Machine-learning estimates for possibly hypothetical materials.

Formula	Symmetry	Functional	Remark	Highest Γ-point phonon frequency [1/cm]
Zn3Hg2S5	P-4m2, no. 115	ML-r²SCAN	without LO-TO splitting	329